Machine-learning estimates for materials that may not exist

| crystal | space group | functional | imaginary part of the dielectric constant due to interband transitions at 5 eV |
|---|---|---|---|
| tetragonal tungsten germanide (W3Ge2) | P4/mmm | ML-r²SCAN | 15.0 |